Estimated by a model fitted to DFT

{"compound": "α-V₃S (110)/orthorhombic CaTi₂O₄ (001) stack", "method": "ML-estimated r2SCAN+rVV10", "work of separation [J/m²]": 2.03}
{"compound": "hexagonal Zn (0001)/fergusonite GdNbO₄ (110) stack", "method": "ML-estimated r2SCAN+rVV10", "remark": "this method failed a lab check: work of separation", "work of separation [J/m²]": 0.6}
{"compound": "tetragonal NbAs (001)/orthorhombic BaI₂ (100) stack", "method": "ML-estimated r2SCAN+rVV10", "remark": "this method failed a lab check: work of separation", "work of separation [J/m²]": 0.75}
{"compound": "monoclinic Pd₅B₂ (201)/cubic Ni₃Ge (111) stack", "method": "ML-estimated r2SCAN+rVV10", "work of separation [J/m²]": 3.48}
{"compound": "cubic FeCo (110)/rhombohedral InBO₃ (10-14) stack", "method": "ML-estimated r2SCAN+rVV10", "remark": "this method failed a lab check: work of separation", "work of separation [J/m²]": 1.54}
{"compound": "tetragonal FePt (001)/hexagonal Sm (0001) stack", "method": "ML-estimated r2SCAN+rVV10", "work of separation [J/m²]": 3.96}
{"compound": "hexagonal MoSe₂ (0001)/ε-GaSe (0001) stack", "method": "ML-estimated r2SCAN+rVV10", "work of separation [J/m²]": 0.28}
{"compound": "trigonal Co₂AlSi₂ (0001)/hexagonal Zr₃Al₃C₅ (0001) stack", "method": "ML-estimated r2SCAN+rVV10", "work of separation [J/m²]": 2.47}
{"compound": "L12 VIr₃ (111)/fcc Rh (111) stack", "method": "ML-estimated r2SCAN+rVV10", "work of separation [J/m²]": 5.75}
{"compound": "tetragonal NbPd₃ (112)/α2-Ti₃Al (0001) stack", "method": "ML-estimated r2SCAN+rVV10", "work of separation [J/m²]": 4.66}
{"compound": "tetragonal V₅Si₃ (110)/hexagonal YB₂ (11-20) stack", "method": "ML-estimated r2SCAN+rVV10", "work of separation [J/m²]": 3.45}
{"compound": "Ni₂B (101)–K (110) interface", "method": "ML-estimated r2SCAN+rVV10", "remark": "this method has passed no lab check, and failed one on pairs that react", "work of separation [J/m²]": 1.35}
{"compound": "cubic HfN (100)/tetragonal CuAu (001) stack", "method": "ML-estimated r2SCAN+rVV10", "work of separation [J/m²]": 2.64}
{"compound": "cubic NbC (100)/orthorhombic GeSe (001) stack", "method": "ML-estimated r2SCAN+rVV10", "remark": "this method failed a lab check: work of separation", "work of separation [J/m²]": 0.63}
{"compound": "LaPO₄ (010)–CoAl (110) interface", "method": "ML-estimated r2SCAN+rVV10", "remark": "this method failed a lab check: a work of adhesion's change between two substrates", "work of separation [J/m²]": 0.56}
{"compound": "orthorhombic Ru₂Si (100)/orthorhombic ScSi (010) stack", "method": "ML-estimated r2SCAN+rVV10", "work of separation [J/m²]": 4.53}
{"compound": "cubic PtSn₂ (110)/bcc Li (110) stack", "method": "ML-estimated r2SCAN+rVV10", "work of separation [J/m²]": 1.71}
{"compound": "orthorhombic Ru₂Si (010)/hexagonal Hf (10-10) stack", "method": "ML-estimated r2SCAN+rVV10", "work of separation [J/m²]": 4.6}
{"compound": "cubic YZn (110)/hexagonal CdSe (11-20) stack", "method": "ML-estimated r2SCAN+rVV10", "remark": "this method failed a lab check: work of separation", "work of separation [J/m²]": 1.75}
{"compound": "CsCl-type NdZn (100)/cubic Fe (100) stack", "method": "ML-estimated r2SCAN+rVV10", "work of separation [J/m²]": 3.09}
{"compound": "RuB₂ (110)–Cd (0001) interface", "method": "ML-estimated r2SCAN+rVV10", "remark": "this method has passed no lab check, and failed one on pairs that react", "work of separation [J/m²]": 1.89}
{"compound": "tetragonal Zr₂Si (101)/cubic ZnS (110) stack", "method": "ML-estimated r2SCAN+rVV10", "remark": "this method failed a lab check: work of separation", "work of separation [J/m²]": 1.76}
{"compound": "cubic LaSn₃ (110)/tetragonal Ti₅Se₄ (110) stack", "method": "ML-estimated r2SCAN+rVV10", "work of separation [J/m²]": 0.92}
{"compound": "TaN (11-20) (P-62m)/fluorite-type NiSi₂ (110) stack", "method": "ML-estimated r2SCAN+rVV10", "work of separation [J/m²]": 1.57}